Neural-network predictions for materials that may not exist:

Task: estimate the ML-r2SCAN+rVV10 with HSE06 band edges result for F on O's site in K2TeO3 [P21/c] (in the growth that favours it most) (remark: further charges may be stable).
Answer: formation energy with Fermi level in mid gap 1.10 eV

Task: estimate the ML model of the study of a defect (r2SCAN, against HSE06's band edges, with one trapped carrier's self-interaction removed) result for As on the Si site (As_Si) in β-quartz SiO2 (remark: further charges may be stable).
Answer: defect's formation energy in mid-gap, under the growth that favours it 1.78 eV

Task: estimate the ML-r2SCAN with HSE06 band edges result for N on the O site (N_O) in TiO2 [P21/c, no. 14] (growth conditions most conducive to defect formation) (remark: further charges may be stable).
Answer: formation energy with Fermi level in mid gap 2.41 eV

Task: estimate the ML model of the study of a defect (r2SCAN, against HSE06's band edges) result for N on P's site in MgP2 [Pna21] (remark: further charges may be stable).
Answer: defect's formation energy in mid-gap, under the growth that favours it 1.62 eV

Task: estimate the ML-r2SCAN+rVV10 with HSE06 band edges result for Sb vacancy in Ga2SbP [I-42d] (in the growth that favours it most) (remark: further charges may be stable).
Answer: formation energy with Fermi level in mid gap 2.41 eV

Task: estimate the ML-r2SCAN with HSE06 band edges result for interstitial H in Nb2MoO8 [P1] (in the growth that favours it most) (remark: further charges may be stable).
Answer: formation energy with Fermi level in mid gap -0.52 eV

Q: What does ML-r2SCAN with HSE06 band edges give for As on the Si site (As_Si) in Cd2GeSiP4 [I-4, no. 82] (growth conditions most conducive to defect formation) (remark: further charges may be stable)?
A: The formation energy with Fermi level in mid gap is 1.25 eV.

Task: estimate the ML-r2SCAN+rVV10 with HSE06 band edges result for O on the P site (O_P) in KVP2S7 [C2, no. 5] (growth conditions most conducive to defect formation) (remark: further charges may be stable).
Answer: formation energy with Fermi level in mid gap 2.19 eV

Task: estimate the ML-r2SCAN+rVV10 with HSE06 band edges result for Ag at an interstitial site (Ag_i) in Fr3Bi2Br9 [P-3m1, no. 164] (growth conditions most conducive to defect formation) (remark: further charges may be stable).
Answer: formation energy with Fermi level in mid gap 0.65 eV

Q: What does ML-r2SCAN with HSE06 band edges give for a Nb-on-Ta antisite defect (Nb_Ta) in Li4TaNb3Se12 [R3, no. 146] (growth conditions most conducive to defect formation) (remark: further charges may be stable)?
A: The formation energy with Fermi level in mid gap is 0.09 eV.

Q: What does ML-r2SCAN+rVV10 with HSE06 band edges give for Te on the Sb site (Te_Sb) in K3Sb [Fm-3m, no. 225] (growth conditions most conducive to defect formation) (remark: further charges may be stable)?
A: The formation energy with Fermi level in mid gap is 0.02 eV.

Task: estimate the ML-r2SCAN with HSE06 band edges result for Li on the Ga site (Li_Ga) in Ga2O3 [R-3c, no. 167] (growth conditions most conducive to defect formation) (remark: further charges may be stable).
Answer: formation energy with Fermi level in mid gap 2.39 eV

Q: What does ML-r2SCAN with HSE06 band edges give for Si on the Ga site (Si_Ga) in BaNdGaO4 [P212121, no. 19] (growth conditions most conducive to defect formation) (remark: further charges may be stable)?
A: The formation energy with Fermi level in mid gap is -0.30 eV.

Task: estimate the ML-r2SCAN with HSE06 band edges result for Eu on the Hf site (Eu_Hf) in ordered Hf0.25Zr0.75O2 [I-42m, no. 121] (growth conditions most conducive to defect formation) (remark: further charges may be stable).
Answer: formation energy with Fermi level in mid gap 0.12 eV

Q: What does ML-r2SCAN with HSE06 band edges give for S on the Ge site (S_Ge) in ordered Ge0.1875Si0.8125 [P1, no. 1] (growth conditions most conducive to defect formation) (remark: further charges may be stable)?
A: The formation energy with Fermi level in mid gap is 2.11 eV.

Q: What does ML-r2SCAN with HSE06 band edges give for Sb on Sn's site in Ag2SnGeS4 [Pmn21] (in the growth that favours it most) (remark: further charges may be stable)?
A: The formation energy with Fermi level in mid gap is 0.70 eV.

Task: estimate the ML model of the study of a defect (r2SCAN+rVV10, against HSE06's band edges) result for P on the Cr site (P_Cr) in Mg2Cr3VS8 [R-3m, no. 166] (remark: further charges may be stable).
Answer: defect's formation energy in mid-gap, under the growth that favours it 1.33 eV

Q: What does ML-r2SCAN with HSE06 band edges give for P on S's site in BiGa2S4 [P4/nnc] (in the growth that favours it most) (remark: further charges may be stable)?
A: The formation energy with Fermi level in mid gap is 0.74 eV.

Q: What does ML-r2SCAN+rVV10 with HSE06 band edges give for Ba on the K site (Ba_K) in K3BAs2 [C2/c, no. 15] (growth conditions most conducive to defect formation) (remark: further charges may be stable)?
A: The formation energy with Fermi level in mid gap is 0.65 eV.

Task: estimate the ML-r2SCAN with HSE06 band edges result for a Ba-on-Bi antisite defect (Ba_Bi) in BaBi2Si3O10 [P21/m, no. 11] (growth conditions most conducive to defect formation) (remark: further charges may be stable).
Answer: formation energy with Fermi level in mid gap 0.32 eV

Q: What does an ML model of the study of a defect (r2SCAN, against HSE06's band edges) give for Zr on the Lu site (Zr_Lu) in LuTaO4 [P2/c, no. 13] (remark: further charges may be stable)?
A: The defect's formation energy in mid-gap, under the growth that favours it is -1.26 eV.

Q: What does ML-r2SCAN with HSE06 band edges give for a Ga self-interstitial (Ga_i) in ZnGa2O4 [Fd-3m, no. 227] (growth conditions most conducive to defect formation) (remark: further charges may be stable)?
A: The formation energy with Fermi level in mid gap is 1.45 eV.

Q: What does ML-r2SCAN+rVV10 with HSE06 band edges give for F on the Se site (F_Se) in Nb2Se9 [P-1, no. 2] (growth conditions most conducive to defect formation) (remark: further charges may be stable)?
A: The formation energy with Fermi level in mid gap is 0.70 eV.

Q: What does ML-r2SCAN with HSE06 band edges give for N on the O site (N_O) in RbTaO3 [C2/m, no. 12] (growth conditions most conducive to defect formation) (remark: further charges may be stable)?
A: The formation energy with Fermi level in mid gap is 1.67 eV.